These calculated values have been blurred a little, so none is exact

We ran approximate HSE06 on substitutional F on the O sublattice next to a Li atom occupying a Ga site in beta-Ga2O3 and found that its binding energy of the +1 complex is 1.09 eV. We ran approximate HSE06 on Mg on Si's site next to P on Si's site in 4H-SiC and found that its complex binding energy for total charge 0 is 0.5 eV. When F in place of one O atom next to a vacancy on the O site in HfZrO4 (Pc) (an ordered alloy) is calculated with approximate HSE06, the binding energy of the complex formed via F_O(+1) + v_O(+2) → F_O–v_O(+3) is 0.16 eV. We ran approximate HSE06 on a complex of an Al_Si substitution and a B_Si substitution in Si-I (remark: Al_Si–B_Si(0) may not be converged) and found that its binding energy with pair and constituents neutral is 0.05 eV. When the nearest-neighbour configuration of Sc on the Hf sublattice and Y occupying one Hf site in monoclinic HfO2 is calculated with approximate HSE06 (remark: the host may rearrange around Sc_Hf–Y_Hf(+2); the host may rearrange around Sc_Hf(+1); the host may rearrange around Y_Hf(+1)), the binding energy at E_F = the host's own trapped hole's level is 1.03 eV.